Estimated by a model fitted to DFT

| compound | functional | remark | W$_{sep}$ [J m-2] |
|---|---|---|---|
| LaRh$_2$(100)/YB$_2$(11$\bar{2}$0) junction | ML-estimated r2SCAN+rVV10 | - | 3.1 |
| TaIr$_3$(100)/NaCl(110) junction | ML-estimated r2SCAN+rVV10 | this method failed a lab check: work of separation | 0.7 |